Estimates, from a fitted model

For each compound: ML-estimated heat of formation [eV/atom]; ML-estimated Young's modulus [gigapascals]
Sr₂Sb₄Br₂O₉ = -1.97 79
Y₄Zn = -0.21 67
MgH2SeO5 = -1.51 79
NdSH = -1.72 140
Tb₂Pb₂O₇ = -2.33 190
In3Sb = -0.06 37
Cu₂NiSnS₄ = -0.45 72
Sc₂Ni = -0.38 65
CI₂ = 0.46 17
Fd-3m CsFeO2 = -1.79 66
LaB₂ = -0.55 240
K₄Yb₉HF₃₂ = -3.93 80
CrSeS5 = -0.33 32
Li2Si6O13 = -3.06 120
Pnma GdCo0.7Ga0.3O2.968 = -2.73 200
Cu₂Si₃ = -0.02 150
Ca₃AsAu₃Br₁₂ = -1.19 20
Co(LiO)₂ = -1.77 110
DyRhTi₂Tl₃ = -0.39 100
ScOs₁.₃Si₂.₇ = -0.71 260
Ca0.84Fe0.16O = -2.97 170
Zr0.8Sc0.2O1.9259 = -3.79 230
CsYNb₂O₇ = -3.08 130
Mn₃GeMo₃ = -0.15 240
Ce₃Mn₂Si₄ = -0.72 130
Be₅Se₈ (No. 12) = -0.67 53
I4mm TbSi3Fe = -0.56 170
Ca₃Dy₂Sb₄ = -1.20 73
PdY = -0.86 80
GeO (No. 129) = -1.41 80
NaGe2 = -0.13 42
Mg3Sn2Cl10 = -1.72 29